Surrogate-model predictions

| Crystal | Method | Remark | Result |
|---|---|---|---|
| cubic RhSi(110)/cubic Pd3Sn(110) | estimated r2SCAN+rVV10 | - | ideal work of separation (W_sep) 3.16 J/m² |
| I4/mcm CuAl2(101) on Cmcm BaPd(111) | estimated r2SCAN+rVV10 | - | ideal work of separation (W_sep) 1.88 J/m² |
| cubic CuI(100)/rhombohedral Ba2BiSbO6(01-12) | estimated r2SCAN+rVV10 | - | ideal work of separation (W_sep) 0.77 J/m² |
| Ca(001)/ZrO2(001) (baddeleyite type) | estimated r2SCAN+rVV10 | this method failed a lab check: a work of adhesion's change between two substrates | separation work 1.67 J/m² |
| hexagonal Cd(0001)/orthorhombic CaTiO3(010) | estimated r2SCAN+rVV10 | this method failed a lab check: work of separation | ideal work of separation (W_sep) 0.59 J/m² |
| cubic LuS(100)/antifluorite Na2Te(111) | estimated r2SCAN+rVV10 | this method failed a lab check: work of separation | ideal work of separation (W_sep) 0.28 J/m² |
| orthorhombic LaScO3(001)/ilmenite-type CaSnO3(10-14) | estimated r2SCAN+rVV10 | - | ideal work of separation (W_sep) 2.2 J/m² |
| rhombohedral As(0001)/orthorhombic IrSi(010) | estimated r2SCAN+rVV10 | - | ideal work of separation (W_sep) 1.5 J/m² |
| Fm-3m NaBr(110) on C2/m Ga2O3(100) | estimated r2SCAN+rVV10 | - | ideal work of separation (W_sep) 0.42 J/m² |
| Y(0001)/TiAl-terminated antiperovskite-type Ti3AlN(111) | estimated r2SCAN+rVV10 | this method has passed no lab check, and failed one on pairs that react | separation work 2.86 J/m² |
| trigonal SiTe2(0001)/L12 NbRh3(100) | estimated r2SCAN+rVV10 | - | ideal work of separation (W_sep) 2.82 J/m² |
| Bi(0001)/monazite-type LaPO4(010) | estimated r2SCAN+rVV10 | this method failed a lab check: a work of adhesion's change between two substrates | separation work 0.31 J/m² |
| A15 Nb3Te(100)/pyrochlore La2Sn2O7(100) | estimated r2SCAN+rVV10 | this method failed a lab check: work of separation | ideal work of separation (W_sep) 3.45 J/m² |
| Pm-3m TbHg(100) on Fm-3m Cu(100) | estimated r2SCAN+rVV10 | - | ideal work of separation (W_sep) 3.01 J/m² |
| cubic TiNiSn(110)/cubic antiperovskite K3AuO(110) | estimated r2SCAN+rVV10 | - | ideal work of separation (W_sep) 1.48 J/m² |
| P4/mmm FePt(100) on F-43m GaP(100) | estimated r2SCAN+rVV10 | this method failed a lab check: work of separation | ideal work of separation (W_sep) 2.71 J/m² |